Surrogate-model predictions

| Crystal | Space group | System | Theory | Remark | Result |
|---|---|---|---|---|---|
| C | - | substitutional S on the C sublattice diffusing with a C vacancy, q = -1, diamond-cubic | ML-predicted r2SCAN | - | migration barrier 7.25 eV |
| germanium | - | N on Ge's site next to interstitial F | estimated HSE06 | - | charge-conserving binding energy for N_Ge(+1) + F_i(-1) → N_Ge–F_i(0) 1.13 eV |
| alpha-quartz SiO2 | P3221 | Y_Si-Zr_Si pair | estimated HSE06 | shallow levels aren't counted | +1/0 transition level relative to the CBM (downward) 6.6 eV |
| InGaZnO4 | P2/m | complex of aluminum substituting for zinc and sodium substituting for zinc, an ordered alloy | ML-estimated HSE06 | - | E_B (neutral) 3.05 eV |